Machine-learning estimates for materials that may not exist (not first-principles results):

The (111) facet of HfCoPt2 in #123 was studied in ML-RPBE, where its adsorption energy of O by RPBE equals -0.5 eV.

Within ML-r2SCAN with HSE06 band edges, fluorine incorporated on the sulfur sublattice in defect-spinel Al2S3 (remark: further charges may be stable) is found to have a transition level above valence band (+1/0) of 2.5 eV.

A chromium-on-hafnium antisite defect in HfCr2O8 in #15 (at the defect's most favorable μ limit) was studied in ML-r2SCAN+rVV10 with HSE06 band edges (remark: further charges may be stable), where its formation energy with Fermi level in mid gap equals 2.1 eV.

TiCr2Mn in #216 was studied in ML-r²SCAN, where its bulk modulus equals 94 GPa.

Within ML-HSE, the (110) facet of SrO in #225 (from the bulk band edges) is found to have an ionization potential of 4.6 eV.

Within ML-r2SCAN+rVV10, the K–Se exchange defect in KSbTeSe in #57 (charge: 0) is found to have an energy to exchange two nearby atoms of 2.1 eV.

Within ML-r2SCAN+rVV10, BL Sr2CuO2Br2 (remark: this method failed a lab check) is found to have a work of separation of 0.30 J/m².

amorphous La72Ti18Hf10 was studied in ML-r²SCAN (remark: a learned potential made the glass), where its density equals 6.6 g/cm³.

Within an ML model of a dielectric-dependent hybrid + SOC, the β-Al0.5In0.25Ga1.25O3/β-Al1.25In0.25Ga0.5O3 interface, (−201) orientation, at the in-plane lattice constant of β-AlGaO3 (remark: this method failed a lab check) is found to have an electron barrier from the first layer into the second of 0.5 eV.

the In0.25Ga0.75As0.6875Sb0.3125/InAs0.375P0.625 interface, (001) orientation, at the in-plane lattice constant of InP was studied in ML-HSE06 + SOC (remark: this method failed a lab check), where its electron barrier from the first layer into the second equals -0.1 eV.

Sr6Pt(CTe2)2Te3 in #18 was studied in ML-r²SCAN, where its shear modulus equals 16 GPa.

CuZnKSiSe2S2 in P21 was studied in ML-r²SCAN, where its estimated band gap equals 2.2 eV.

Within ML-r²SCAN, La3PdGa5O14 in P321 (remark: without LO-TO splitting) is found to have a top optical phonon of 757 cm⁻¹.

Within ML-r²SCAN, the Rh–Sb exchange defect in MgRuRhSb in #216 (charge: 0) is found to have an energy to exchange two nearby atoms of 3.0 eV.

Within ML-r²SCAN, RhSbTe in Pca21 is found to have an electronic permittivity by r2SCAN of 23.

Se-Ge-Sb glass (30 at.% Ge and 9 at.% Sb, balance Se) was studied in ML-HSE (remark: a learned potential made the glass), where its estimated gap without tail states equals 2.1 eV.